According to ML-r2SCAN+rVV10, Cs2NaGaSb2 in P1, triclinic has an electron effective mass of 0.7 m0.

At the ML-r2SCAN+rVV10 level, the neutral point defect v_Te in Na3BiTe3 in P-6m2, hexagonal (Te-rich) shows a formation energy of 2.0 eV.